Formula & Method & Shortest distance across the interface [angstrom] \\
\hline
Ba₄Sb₂O(001) covered by AuZn(110) & ML-r2SCAN+rVV10 & 2.76 \\
Sn(100) covered by ZrSiSe(001), fit 4 & ML-r2SCAN+rVV10 & 3.16 \\
Cu₂O(110) covered by PaIr₃(110) & ML-r2SCAN+rVV10 & 2.12 \\
NaBr(100) covered by Cu(111) & ML-r2SCAN+rVV10 & 2.79 \\
Pm-3m Ti3AlN(111) on Pnma Sb2Se3(100) & ML-r2SCAN+rVV10 & 2.42 \\
Be₂C(111) covered by Rh₂P(111) & ML-r2SCAN+rVV10 & 2.19 \\
Im-3m Cr(100) on P63/mmc Ru(10-11), fit 3 & ML-r2SCAN+rVV10 & 2.42 \\
Fm-3m CeO2(111) on I41/a CaMoO4(112) & ML-r2SCAN+rVV10 & 2.26 \\
CaTa₄O₁₁(112̄0) covered by ZrS(001) & ML-r2SCAN+rVV10 & 2.08 \\
P42/nmc ZrO2(100) on I4/mcm Pt3Ge(112) & ML-r2SCAN+rVV10 & 1.87 \\
V₃B₄(112) covered by RuAl(110) & ML-r2SCAN+rVV10 & 2.02 \\
F-43m AlP(111)B on Fm-3m KF(100) & ML-r2SCAN+rVV10 & 1.77 \\